ML-r2SCAN gives ZrSi on AlAs(110) an interfacial energy of 0.90 J/m2.

ML-r2SCAN+rVV10 with HSE06 band edges gives monolayer GeSe on Mo(111) (remark: this method failed a lab check) a Schottky barrier Φn of 1.04 eV.